# Values estimated by a neural network for materials that may not exist (not first-principles results)

With ML-r2SCAN, we obtain for KCs7Te2O10 [P1, triclinic] a shear modulus of 10.6 GPa.

With ML-HSE06, we obtain for CsMgCl3·6H2O [C2/c] a predicted bandgap of 6.60 eV.

With ML-r2SCAN, we obtain for the Rh3Te2/ZnSe(001) interface an interfacial energy of 0.73 J/m^2.

With ML-r2SCAN with hybrid band edges, we obtain for a-Ga2O3 on SiGe3 (remark: a learned potential made the glass; this method failed a lab check) a CBO (Ga2O3 relative to SiGe3) of -0.05 eV.

Calculations on Co3GaB [C2/m, monoclinic] with ML-r2SCAN yield a predicted bandgap of 0.00 eV.

Calculations on the Sn0.03125Ge0.96875/AlAs heterojunction, coherently strained to (001)-oriented InP with ML-HSE06 with spin–orbit coupling (remark: this method failed a lab check) yield a valence band offset Ev(Ge0.96875Sn0.03125) − Ev(AlAs) of 1.14 eV.

Calculations on MgSbO2Br [C2/m, monoclinic] with ML-r2SCAN+rVV10 yield a me* of 0.66 m_e.

Calculations on FeMoB(001) [C2/m, monoclinic] with ML-r2SCAN yield a work function φ of 4.34 eV.

With ML-r2SCAN, we obtain for Ir3Au5 [Cmmm, orthorhombic] a predicted bandgap of 0.00 eV.

With ML-r2SCAN+rVV10, we obtain for Ca3PbSe4 [P2/c, monoclinic] a me* of 0.41 m_e.

With ML-r2SCAN, we obtain for a-SiO2/(Dy,Ta)Ox/a-HfO2 (Dy:Ta = 50:50 in the interlayer) (remark: a learned potential made the glass; this method failed a lab check; the HfO2 is largely crystalline) a ΔVt of -0.175 V.

Calculations on CaTi8Sn15O32 [Cm, monoclinic] with ML-r2SCAN yield a shear modulus of 27.4 GPa.